formula	symmetry	case	functional	remark	result
amorphous Ti59Si41 at 2.266 g/cm³	-	-	ML-r²SCAN+rVV10	a learned potential made the glass; the potential biases the coordination	mean number of nearest neighbours 9
hexagonal Y₂Sc₄Al₃Zn₂Sb	P6₃/mmc	-	ML-DFT-r2SCAN	-	electronic DOS g(EF) 0.7 per eV per atom
tetragonal Os₃CoHf₂	P4/mmm	-	ML-DFT-r2SCAN	-	ε2 at 1.25 eV excluding the intraband (Drude) term 25
monoclinic Zr(BF₄)₂	C2/c	at 300 K	ML-r²SCAN+U	-	κL along c 1.9 W m⁻¹ K⁻¹